The numbers that follow are not calculations or measurements: all are machine-learned estimates of what the specified method would give. Some random noise has been added.

If ML-estimated r2SCAN is used for the EuSi2/SiGe(001) interface with one Sc atom in an interstitial position (remark: an idealized interface), the resulting minimum segregation energy (interface minus semiconductor interior, at the most favourable site) is -2.5 eV.
The ML-estimated r2SCAN+rVV10 result for the relaxed adhesion energy (work per area to split the interface, minimized over which surface keeps the impurity) of a layer of Sb(0001) on a substrate of X1 oxyorthosilicate-type La2SiO5(100) with Cr impurities at 4.8e14 cm⁻² sandwiched between them (remark: this method failed a lab check: a work of adhesion's change between two substrates) is 0.30 J/m².
Density functional theory with ML-estimated r2SCAN puts the dopant segregation energy (best interface site relative to the semiconductor interior, negative if the interface is preferred) for the Sb/Si(001) interface with a substitutional Sn atom (remark: an idealized interface) at about -0.42 eV.
If ML-estimated HSE06 is used for the 1NN complex of a single Ta atom replacing Ge with the Bi_Ge substitutional defect in Ge, the resulting pair stabilization energy (energy saved by combining two neutral defects into a neutral complex) is 0.71 eV.
Evaluating the work of separation after relaxation for Pt3Sn(111) on S-ended Ti2SC(0001) (211 MAX structure) with Cl at a dose of 1.1e15 cm^-2 where the two meet (remark: this method has passed no lab check, and failed one on pairs that react) with ML-estimated r2SCAN+rVV10 gives about 0.3 J/m².
Using ML-estimated r2SCAN, we find that the relaxed work of adhesion for a layer of Ga(010) on a substrate of WSi2(001) (molybdenum disilicide structure) with 2.2 F atoms per square nanometre sandwiched between them (remark: not checked against measurements) is 1.35 J/m2.
Note that the ML-estimated HSE06 binding energy (energy released when two neutral defects form a neutral pair) for the nearest-neighbour configuration of one Fe atom in place of a host Ga atom and the Sc_i defect in GaSb (F-43m) is about 1.8 eV.
Within the ML-estimated HSE06 approximation, the binding energy (energy released when two neutral defects form a neutral pair) for the nearest-neighbour pair of substitutional W and one Zn atom in an interstitial position in Si (Fd-3m) takes the value 1.8 eV.
The ML-estimated r2SCAN data give the segregation energy (negative when the best interface site is more stable than a site inside the semiconductor) for the Au interstitial where SrSi meets SiGe(110) (remark: an idealized interface) as -3.10 eV.
ML-estimated HSE06 puts the pair stabilization energy (energy saved by combining two neutral defects into a neutral complex) for a single B atom replacing Si paired with Al at an interstitial site at nearest-neighbour distance in silicon at 2.02 eV.
Here the defect-defect binding energy for vanadium occupying one Ge site as a nearest neighbour of F occupying one Ge site in Ge (Fd-3m) (remark: all defects neutral) is given by ML-estimated HSE06 as 2.0 eV.
The ML-estimated HSE06 number for the defect-pair binding energy (all species neutral, positive for attraction) of Si containing Cl on a host lattice site and Ni at a site normally held by Si as nearest neighbours is 2.1 eV.
